Estimates, from a fitted model

# ML-estimated band gap [eV]; ML-estimated volume per atom [Å³ per atom]; ML-estimated hardness [GPa]; ML-estimated enthalpy of formation ΔH_f [eV/atom]
Ge0.0083Sn0.8217V0.155S2 (P-3m1, #164) = 1.60, 22.7, 2.08, -0.55
Dy2SiO5 = 6.35, 13.15, 7.7, -3.7
Ba2ZrSi4O12 = 6.54, 14.46, 7.3, -3.4
RbGd6B3O14 = 5.63, 13.16, 7.9, -3.4
RbSmGe0.99Sn0.01Se4 = 2.19, 29.9, 1.97, -1.3
Rb0.4K0.6C2O2 = 3.09, 15.07, 2.67, -1.1
VZn2Ga3P6 = 1.63, 19.45, 8.6, -0.48
Ta0.14Hf0.86N0.5O1.5 = 2.99, 11.79, 14.1, -3.1
CuSbSe3 = 0.85, 24.1, 1.59, -0.22
Sr3Nd2Bi4O12 = 2.83, 16.73, 4.18, -2.4
RbMg2BCl2O3 = 7.23, 20.8, 2.92, -2.7
CrP0.3Sn0.7S4 = 1.45, 21.2, 2.93, -0.61
Bi1.96P0.04Te3 = 0.18, 33.5, 1.08, -0.15
K2IrO3 = 0.36, 16.15, 4.21, -1.4
KHg0.95Cr0.05Br3 = 2.68, 33.2, 0.447, -1.2
Ga2B(AsO4)3 = 5.11, 12.77, 5.9, -1.8
CsPB6 (Cmce, #64) = 2.54, 12.58, 19.4, -0.30
Fe0.75Si0.25Cu3S2 = 1.09, 15.37, 3.23, -0.36
MnBaS = 1.63, 25.9, 2.72, -1.5
YAu0.15Pd0.85Sb = 0.27, 23.0, 4.80, -1.2
Ga8Se9.97Cd5.03 (C2/c) = 1.77, 24.9, 1.64, -0.67
RbSmCu2S3 = 2.00, 21.8, 2.31, -1.3
Bi4RhS4I6Cl = 0.98, 31.2, 0.81, -0.43
Sb5AsO10 = 3.47, 15.85, 2.94, -1.5
KGaHf2Se6 = 1.79, 27.3, 2.75, -1.3
V0.214P0.856O2 = 3.13, 13.15, 6.4, -2.3
Rb3In3Ge7Se20 = 2.18, 28.7, 2.14, -0.63
V2NaCu3S5 = 0.92, 17.12, 3.07, -0.8
Bi2Te0.75Se2.25 = 0.26, 29.8, 1.13, -0.26
Cs4Zn2As2S7 = 3.10, 30.9, 1.19, -1.0
Mn0.2Ni0.8P2 = 0.30, 13.92, 10.6, -0.40
DyFeOSe = 1.38, 17.06, 4.02, -2.1